According to ML-r2SCAN meta-GGA, rhombohedral lanthanum sesquitelluride(0001) (R-3c, No. 167) has an ionisation energy of 6.31 eV. At the ML-r2SCAN meta-GGA level, orthorhombic Fr2XeF6(100) (Cmce, No. 64) shows an ionisation energy of 6.21 eV. According to ML-r2SCAN+rVV10, the (10-1) surface of BiPO4 (Cm) has an ionisation energy of 7.20 eV. At the ML-r2SCAN meta-GGA level, orthorhombic Na3Ca2TaO6(103) (Fddd, No. 70) shows an ionisation energy of 4.37 eV.